# Approximate values from a learned model

According to an ML model of a calculation of effective masses (r²SCAN on HSE06's structure, without spin-orbit coupling), Sr9U2TeO18 (Pm) has a direction-averaged hole mass of 5.7 m_0.